ML estimates (not first-principles results)

ML-r2SCAN run on amorphous Ga53Ta47 oxide (remark: a learned potential made the glass) finished: low-frequency dielectric constant = 13.4
ML-r2SCAN run on tetragonal SmTcGe(101) surface [P4/nmm] finished: r²SCAN adsorption energy of F = -2.62 eV
ML-r2SCAN run on triclinic Sr3Hf2Ti2O11 [P-1] finished: G-modulus = 98 GPa
ML-r2SCAN run on hexagonal AlP(10-10) surface [P6_3mc] finished: ionisation energy = 5.92 eV
ML-r2SCAN+rVV10 run on rhombohedral Na2ScSbTe4 [R-3] finished: hole effective mass m_p* = 0.67 m_e
ML-r2SCAN+U run on orthorhombic SrNi2F6 [Pnma] finished: estimated bandgap = 5.12 eV
ML-HSE06, on the structure from r2SCANh run on monoclinic MgSnGeO5 [C2/c] finished: high-frequency dielectric constant (HSE06) = 3.21
ML-r2SCAN+rVV10 run on BePtBr6 [P1] (remark: without LO-TO splitting) finished: ω_max(Γ) = 527 cm⁻¹
ML-r2SCAN+rVV10 run on amorphous tin-aluminum-tellurium-sulfur (40 at.% Sn, 10 at.% Al, 36 at.% Te and 14 at.% S) (remark: a learned potential made the glass) finished: Young's modulus = 27.5 GPa
ML-r2SCAN run on cubic Lu2AuS [Fm-3m] finished: heat of formation = -1.38 eV/atom
ML-r2SCAN+rVV10 with HSE06 band edges run on 1L-MoSe2 contacted by VN(100) (remark: this method failed a lab check) finished: electron injection barrier = 0.34 eV
ML-HSE06 run on rhombohedral MgZrN2 [R-3m], Pt_Zr defect (remark: further charges may be stable) finished: (0/-1) level relative to the valence band maximum = 1.41 eV
ML-r2SCAN run on MgInTiS4 [Imma] finished: G-modulus = 26.4 GPa
ML-r2SCAN with HSE06 band edges run on Pd2Si on c-BN(001) (remark: this method failed a lab check) finished: electron injection barrier = 3.27 eV
ML-r2SCAN run on hexagonal LaIn5 [P6/mmm] finished: resistivity ρ at 300 K = 38.9 μΩ·cm
ML-r2SCAN run on orthorhombic AgInTe2 [Pna2_1], V_In (q = 0) defect, μ_In at the In-rich limit finished: E_f = 2.69 eV
ML-r2SCAN+rVV10 with HSE06 band edges run on 1L-InSe contacted by RhTe2 (remark: this method failed a lab check) finished: electron injection barrier = 0.86 eV
ML-HSE06 with spin–orbit coupling run on AlSb/MgS heterostructure, (110) orientation, at the in-plane lattice constant of GaAs (remark: this method failed a lab check) finished: band offset VBM(AlSb) − VBM(MgS) = 2.54 eV
ML-r2SCAN run on Sn2Cu2NpS5 [P21] finished: hole effective mass m_p* = 1.50 m_e
ML-r2SCAN run on V4Ru5Zn [R-3m], (0001) surface finished: work function = 4.56 eV
ML-r2SCAN+rVV10 run on P6_3/mmc AuSn(0001) with a Fm-3m Ag(111) overlayer (remark: this method failed a lab check) finished: work of separation = 1.96 J m-2
ML-r2SCAN+rVV10 run on amorphous tantalum-boron-selenium (7 at.% Ta, 19 at.% B and 74 at.% Se) (remark: a learned potential made the glass) finished: Young's modulus = 17.8 GPa
ML-HSE06 with spin–orbit coupling run on In0.625Ga0.375As0.8125P0.1875/MgS1−xSex (x = 0.75) heterostructure, (110) orientation, at the in-plane lattice constant of InP (remark: this method failed a lab check) finished: band offset CBM(MgS0.25Se0.75) − CBM(In0.625Ga0.375As0.8125P0.1875) = 0.99 eV
ML-r2SCANh run on Al12In9Ga6B12As29 [Pm] finished: ε_s = 13.8